Surrogate-model predictions.

Task: estimate the ML-r2SCAN result for C11H14N2O5 [P21].
Answer: average linear thermal expansivity at T = 300 K 22.4 10⁻⁶/K

Task: estimate the ML-r2SCAN result for CNiSi₄ [No. 123].
Answer: average linear thermal expansivity at T = 300 K 6.3 10⁻⁶/K